Learned estimates of DFT results for possibly hypothetical materials (not simulated directly)

[ML-r2SCAN with hybrid band edges] a-Sc0.6Y0.4O1.5/Ge (remark: a learned potential made the glass; this method failed a lab check): conduction band offset (Sc0.6Y0.4O1.5 relative to Ge) = 2.68 eV
[ML-r2SCAN with hybrid band edges] a-Al0.9Ta0.1O1.6/single-layer MoSe2 (remark: a learned potential made the glass; this method failed a lab check): conduction band offset (Al0.9Ta0.1O1.6 relative to MoSe2) = 1.78 eV
[ML-r2SCAN with hybrid band edges] a-Ta0.9Nb0.1O2.5/Si (remark: a learned potential made the glass; this method failed a lab check): conduction band offset (Ta0.9Nb0.1O2.5 relative to Si) = 0.52 eV
[ML-r2SCAN with hybrid band edges] a-Si0.6Lu0.4O1.8/single-layer WS2 (remark: a learned potential made the glass; this method failed a lab check): conduction band offset (Si0.6Lu0.4O1.8 relative to WS2) = 2.34 eV